ML-r²SCAN, quasi-harmonic to first order gives Mg₃GeO₅ (P2₁/m) a direction-averaged linear expansion coefficient αL(300 K) computed with the r2SCAN functional of 10.0 10⁻⁶/K.
ML-r2SCAN meta-GGA gives Ca₆InAg₆BPt₃ (I4̄m2) an electrical resistivity at 300 K of 25.5 uOhm cm.